Co2Si2Zn (space group C2/m, monoclinic) / ML-r2SCAN / interband contribution to ε2 at 1.25 eV 20
Al3InK8Li4Sb8 (space group Cmce, orthorhombic) / ML-r2SCAN / r²SCAN bandgap excluding SOC 1.1 eV